- bilayer Ni(OH)2: ML-r²SCAN+rVV10 (remark: this method failed a lab check) interfacial work of separation 0.64 J m⁻²
- PbHfO3/CaHfO3 interface grown on BaHf0.25Ti0.75O3(001): an ML model of a dielectric-dependent hybrid with spin–orbit coupling (remark: this method failed a lab check) conduction-band offset (CaHfO3 minus PbHfO3) 2.4 eV
- amorphous Si90Mg10 oxynitride with 6% N: ML-HSE06 (remark: a learned potential made the glass) estimated band gap including tail states 5.3 eV
- Zr0.75Si0.25O2 glass: ML-r²SCAN with HSE06's shift (remark: a learned potential made the glass; this method failed a lab check) estimated Tauc bandgap Eg 5.3 eV